Task: estimate the ML-r2SCAN result for the (112) surface plane of Gd5As2O10I in #12 (from the bulk band edges).
Answer: IP 5.5 eV

Task: estimate the ML-HSE06 result for the (10-13) surface plane of BaCa2P2 in #164 (from the bulk band edges).
Answer: IP 3.8 eV

Task: estimate the ML-r2SCAN+rVV10 result for the (110) surface plane of Na3Sb (trisodium antimonide) in #225 (from the bulk band edges).
Answer: IP 3.5 eV

Q: What does ML-r2SCAN+rVV10 give for the (10-14) surface of LaAgOS in R-3m (from the bulk band edges)?
A: The IP is 4.9 eV.

Q: What does ML-r2SCAN+U give for the (111) surface plane of PbMo2O4 in #227 (from the bulk band edges)?
A: The IP is 3.7 eV.

Task: estimate the ML-HSE06 result for the (110) surface of ErInF6 in Fm-3m (from the bulk band edges) (remark: 4f levels left out).
Answer: IP 11.9 eV

Q: What does ML-r2SCAN give for the (10-12) surface plane of NaAgO2 in #194 (from the bulk band edges)?
A: The IP is 5.8 eV.

Task: estimate the ML-r2SCAN+rVV10 result for the (0001) surface of YAuSe2 in P3m1 (from the bulk band edges).
Answer: IP 5.6 eV

Task: estimate the ML-r2SCAN result for the (0001) surface plane of CaPtV2O8 in #164 (from the bulk band edges).
Answer: IP 5.8 eV

Q: What does ML-HSE06 give for the (010) surface of La2CuAlO6 in Pmna (from the bulk band edges)?
A: The IP is 6.9 eV.

Q: What does ML-r2SCAN+U give for the (011) surface plane of Pb2AlF7 in #14 (from the bulk band edges)?
A: The IP is 7.9 eV.

Q: What does ML-r2SCAN+U give for the (221) surface plane of LuCoB3O7 in #67 (from the bulk band edges)?
A: The IP is 6.5 eV.

Q: What does ML-HSE06 give for the (010) surface plane of Pt(OH)Cl in #35 (from the bulk band edges)?
A: The IP is 7.3 eV.

Task: estimate the ML-HSE06 result for the (100) surface plane of CuLuO(AsO4) in #14 (from the bulk band edges).
Answer: IP 8.3 eV

Task: estimate the ML-r2SCAN result for the (331) surface plane of LiAlO2 (lithium aluminium oxide) in #227 (from the bulk band edges).
Answer: IP 6.7 eV

Task: estimate the ML-r2SCAN result for the (001) surface of CaSc2S4 in Pnma (from the bulk band edges).
Answer: IP 6.0 eV